Estimates for ideal, clean interfaces

Crystal, Functional, Remark, Work of interfacial separation [J m⁻²]
Pnma MoGe2(001) on Fm-3m K2O(110), ML-r2SCAN+rVV10, this method failed a lab check: work of separation, 1.38
GaSb(110) covered by BaPbO3(001), ML-r2SCAN+rVV10, -, 1.94